Machine-learning estimates, not calculations

* L12 ScRh3 (100)/fluorite CaF2 (111): ML-predicted r²SCAN+rVV10 (remark: this method failed a lab check: work of separation) interfacial work of separation 0.69 J m-2
* Pnnm NiSb2(101) on Im-3m V(100): ML-predicted r²SCAN+rVV10 interfacial work of separation 2.76 J m-2
* rhombohedral RbHoO2 (10-14)/β-Ba2TiO4 (10-1): ML-predicted r²SCAN+rVV10 interfacial work of separation 0.92 J m-2
* tetragonal BaO2 (001)/tetragonal Cu2CdSnS4 (001): ML-predicted r²SCAN+rVV10 interfacial work of separation 0.52 J m-2
* Pt3Sn (111)/CuAl2-structured Mo2B (101) interface: ML-predicted r²SCAN+rVV10 (remark: this method has passed no lab check, and failed one on pairs that react) interfacial work of separation 3.94 J m-2
* AgMg (110)/TaN-ended TaN (0001) (ε-TaN type) interface: ML-predicted r²SCAN+rVV10 (remark: this method has passed no lab check, and failed one on pairs that react) interfacial work of separation 2.32 J m-2
* tetragonal Nb3Si2 (111)/fcc Ag (111): ML-predicted r²SCAN+rVV10 interfacial work of separation 2.49 J m-2
* tetragonal Ba4As2O (001)/tetragonal Ba3SiO5 (001): ML-predicted r²SCAN+rVV10 interfacial work of separation 1.19 J m-2
* cubic LaMg2 (111)/tetragonal WSi2 (110): ML-predicted r²SCAN+rVV10 interfacial work of separation 2.79 J m-2
* rock-salt TmN (100)/cubic PbSe (100): ML-predicted r²SCAN+rVV10 interfacial work of separation 0.67 J m-2
* α-Ga (001)/cubic SrPd2 (100): ML-predicted r²SCAN+rVV10 interfacial work of separation 2.5 J m-2
* tetragonal InGaP2 (100) [zincblende (110)]/cubic CuI (100): ML-predicted r²SCAN+rVV10 interfacial work of separation 0.49 J m-2
* Pm-3m TlBr(110) on P31c Si3N4(10-10): ML-predicted r²SCAN+rVV10 interfacial work of separation 1.42 J m-2
* tetragonal CoGa3 (100)/tetragonal Sn (110): ML-predicted r²SCAN+rVV10 interfacial work of separation 1.57 J m-2
* hexagonal PtSb (10-10)/anti-PbCl2-type Cs2S (100): ML-predicted r²SCAN+rVV10 (remark: this method failed a lab check: work of separation) interfacial work of separation 0.52 J m-2
* bcc Nb (111)/cubic YPd3 (110): ML-predicted r²SCAN+rVV10 interfacial work of separation 4.22 J m-2
* orthorhombic V2B3 (010)/tetragonal Hf2Si (001): ML-predicted r²SCAN+rVV10 interfacial work of separation 5.2 J m-2
* cubic YB6 (110)/NiAs-type RhTe (10-10): ML-predicted r²SCAN+rVV10 interfacial work of separation 1.78 J m-2
* R-3m MgAl2Se4(0001) on Fm-3m Mg2Si(111): ML-predicted r²SCAN+rVV10 interfacial work of separation 0.29 J m-2
* I4/mcm Fe2B(001) on Fm-3m SrTe(100): ML-predicted r²SCAN+rVV10 (remark: this method failed a lab check: work of separation) interfacial work of separation 1.27 J m-2
* hexagonal AuSn (10-11)/tetragonal NbTe4 (100): ML-predicted r²SCAN+rVV10 interfacial work of separation 0.77 J m-2
* cubic Ca (110)/hexagonal NbN (10-10): ML-predicted r²SCAN+rVV10 interfacial work of separation 2.22 J m-2
* Ca (111)/N-ended TaN (0001) (tungsten carbide type) interface: ML-predicted r²SCAN+rVV10 (remark: this method has passed no lab check, and failed one on pairs that react) interfacial work of separation 4.53 J m-2
* tetragonal WSi2 (001)/Chevrel-phase Mo3Te4 (10-11): ML-predicted r²SCAN+rVV10 interfacial work of separation 1.21 J m-2